Ta₂MgCaO₇ (space group No. 3), (110)-oriented surface, from the bulk band edges by ML-r²SCAN -> ionization energy 7.65 eV
barium stannate (space group No. 221), (110)-oriented surface, from the bulk band edges by ML-r²SCAN -> ionization energy 6.82 eV
NaZnZr2F11 (space group P-1), (001) surface, from the bulk band edges by ML-HSE06 -> ionization energy 10.88 eV
CaMgZnP2 (space group P3m1), (0001) surface, from the bulk band edges by ML-r²SCAN -> ionization energy 4.13 eV